ML estimates for possibly hypothetical materials (not first-principles results)

Crystal  Theory  Remark  n-type barrier height [eV]
interface between CuAl and GaAs(001)  ML-r²SCAN with HSE06 band edges  this method failed a lab check  0.57
interface between Nb<sub>3</sub>Sb and Si(111), with segregated Hf  ML-r²SCAN with HSE06 band edges  this method failed a lab check  0.29
Ru2P on diamond(110)  ML-r²SCAN with HSE06 band edges  this method failed a lab check  4.37
interface between VN and Ge(001)  ML-r²SCAN with HSE06 band edges  this method failed a lab check  0.74